Neural-network predictions for real and hypothetical materials (not simulated directly).

With ML-r2SCAN meta-GGA, we obtain for Tc in Co at 450 K a ΔG_seg at grain boundaries of -0.25 eV. Calculations on the Ag host with La solute at T = 700 K with ML-r2SCAN meta-GGA yield a ΔG_seg at grain boundaries of -0.91 eV. Calculations on the W host with Cd solute at T = 900 K with ML-r2SCAN meta-GGA yield a ΔG_seg at grain boundaries of -1.41 eV. With ML-r2SCAN meta-GGA, we obtain for the Al host with H solute at T = 850 K a ΔG_seg at grain boundaries of -0.18 eV.